Learned estimates of DFT results for known or invented materials:

According to ML-r²SCAN+rVV10 on a learned potential's paths, Ce vacancy diffusion in MgCeNa₂S₄ [P2/m, No. 10] (ion charge: 2, path: the easiest) has a migration barrier of 1.68 eV.
According to ML-HSE06 on a learned potential's paths, Hg diffusing interstitially in Hg₂MgTe₃ [Cmc2₁, No. 36] (ion charge: 2, path: the easiest) has a migration barrier of 0.43 eV.